Surrogate-model predictions

NdZn(100) (Pm-3m) on CsS(011) (Immm); estimated r²SCAN+rVV10 (remark: this method failed a lab check: work of separation); work per unit area to separate the interface into two free surfaces 1.25 J m-2
lithium bromide (100) (Fm-3m) on indium sulfide (001) (I4_1/amd); estimated r²SCAN+rVV10; work per unit area to separate the interface into two free surfaces 0.51 J m-2
platinum(001) on fluorite-type ceria(111); estimated r²SCAN+rVV10 (remark: this method failed a lab check: a work of adhesion's change between two substrates); reversible work per unit area to separate the interface into two free surfaces 1.54 J m-2
hafnium disulfide (0001) (P-3m1) on PrCuS2(001) (P2_1/c); estimated r²SCAN+rVV10; work per unit area to separate the interface into two free surfaces 0.32 J m-2
P6/mmm BaAg5(0001) on I4/mmm VNi3(112); estimated r²SCAN+rVV10; work per unit area to separate the interface into two free surfaces 2.7 J m-2
Cmcm NiB(010) on Cmcm Sr3Sn2O7(100); estimated r²SCAN+rVV10 (remark: this method failed a lab check: work of separation); work per unit area to separate the interface into two free surfaces 0.8 J m-2
lanthanum dihydride (110) (Fm-3m) on Zr3Te(110) (I-4); estimated r²SCAN+rVV10; work per unit area to separate the interface into two free surfaces 1.83 J m-2
lithium telluride (110) (Fm-3m) on strontium oxide (100) (Fm-3m); estimated r²SCAN+rVV10; work per unit area to separate the interface into two free surfaces 0.48 J m-2